{"formula": "Cu2HgSiTe3S", "sg": "Cm", "case": "La atom occupying a Hg lattice site", "xc": "ML-r²SCAN+rVV10 with HSE06 band edges", "remark": "further charges may be stable", "charge-state transition level (0/+) referenced to the VBM [eV]": 0.8}
{"formula": "Li3BSe3", "sg": "Pnma", "case": "Se self-interstitial", "xc": "ML-r²SCAN with HSE06 band edges", "remark": "further charges may be stable", "charge-state transition level (0/+) referenced to the VBM [eV]": 0.5}
{"formula": "LaTeCl", "sg": "Pnnm", "case": "Cr on La's site", "xc": "ML-r²SCAN+rVV10 with HSE06 band edges", "remark": "further charges may be stable", "charge-state transition level (0/+) referenced to the VBM [eV]": 0.2}
{"formula": "SrCa3Y2Pa2O12", "sg": "P422", "case": "Y-on-Sr antisite", "xc": "ML-DD-RSH-CAM", "remark": "further charges may be stable", "charge-state transition level (0/+) referenced to the VBM [eV]": 5.6}
{"formula": "NaCuZrSeS2", "sg": "Cmcm", "case": "S-on-Cu antisite", "xc": "ML-DD-RSH-CAM", "remark": "further charges may be stable", "charge-state transition level (0/+) referenced to the VBM [eV]": 0.7}
{"formula": "TbBi2O4Br", "sg": "P4/mmm", "case": "H interstitial", "xc": "ML-HSE06", "remark": "further charges may be stable; 4f levels left out", "charge-state transition level (0/+) referenced to the VBM [eV]": 2.3}
{"formula": "Zr3SiO8", "sg": "I-42m", "case": "O self-interstitial", "xc": "ML-HSE06", "remark": "further charges may be stable", "charge-state transition level (0/+) referenced to the VBM [eV]": 1.1}
{"formula": "MoN12", "sg": "R-3", "case": "N-on-Mo antisite", "xc": "ML-HSE06", "remark": "further charges may be stable", "charge-state transition level (0/+) referenced to the VBM [eV]": 0.6}
{"formula": "Zn2SeS", "sg": "P-4m2", "case": "Cr atom occupying a Zn lattice site", "xc": "ML-r²SCAN with HSE06 band edges", "remark": "further charges may be stable", "charge-state transition level (0/+) referenced to the VBM [eV]": 0.8}
{"formula": "GeS2", "sg": "P42/nmc", "case": "Sb on Ge's site", "xc": "ML-r²SCAN+rVV10 with HSE06 band edges", "remark": "further charges may be stable", "charge-state transition level (0/+) referenced to the VBM [eV]": 1.1}
{"formula": "Cd3ZnSe4", "sg": "P-43m", "case": "B atom occupying a Zn lattice site", "xc": "ML-HSE06", "remark": "further charges may be stable", "charge-state transition level (0/+) referenced to the VBM [eV]": 1.7}
{"formula": "Pd2ZnS3", "sg": "Cc", "case": "S vacancy", "xc": "ML-HSE06", "remark": "further charges may be stable", "charge-state transition level (0/+) referenced to the VBM [eV]": 0.5}